Estimates, from a fitted model

For each compound: ML-estimated electron affinity [eV]; ML-estimated thermal conductivity [W/(m K)]
Se0.65S0.35: 3.9, 1.67
Rb7Si2F15: -0.39, 0.79
PdRb: 1.8, 18.1
Rb<sub>0.03</sub>Na<sub>0.97</sub>Br: 0.80, 2.11
Zn0.96Mn0.04Se: 4.4, 8.1
CF<sub>6</sub>OSnBr<sub>3</sub>: 4.8, 0.85
BrN: 3.8, 2.03
Li<sub>2</sub>CsSb: 1.7, 1.79
BaGeSe<sub>4</sub>Tl<sub>2</sub>: 3.9, 0.449
CrRuRb<sub>3</sub>Cl<sub>9</sub>: 4.6, 0.69
SiH6CBr3N: 2.4, 1.11
Cs<sub>3</sub>SbF<sub>6</sub> (space group Fm-3m, #225): 0.74, 0.496
Zn<sub>1.4</sub>Sn<sub>0.6</sub>N<sub>2</sub>: 4.3, 23.1
SnH<sub>6</sub>CNF<sub>3</sub>: 2.4, 1.07
K<sub>2</sub>CsP: 0.9, 0.74
Cd<sub>1.53</sub>Sn<sub>0.47</sub>N<sub>2</sub>: 4.4, 16.2
Ca3C2Br2F12: 2.1, 1.40
Al<sub>4</sub>Sr<sub>3</sub>As<sub>6</sub>: 2.9, 3.01
MnBa<sub>2</sub>Rb<sub>2</sub>Se<sub>4</sub>: 1.6, 0.81